Values estimated by a neural network for real and hypothetical materials

When Ho2MgHfO6 [P2_1/c, monoclinic] is calculated with ML-DFT (r2SCAN), the shear modulus is 88 GPa.

We ran ML-DFT (r2SCAN) on TmGa3CuGe2 [P-4m2, tetragonal] and found that its shear modulus is 32.9 GPa.